crystal & symmetry & theory & result \\
\hline
CuTlPaTe3 & Cmcm & ML-r2SCAN shifted to the HSE06 gap & optical absorption edge at 1 μm⁻¹ (direct transitions only) 1.88 eV \\
LiBi₂VO₆ & P1̄, #2 & ML-HSE06 hybrid DFT & reflectivity below the band gap 0.132 \\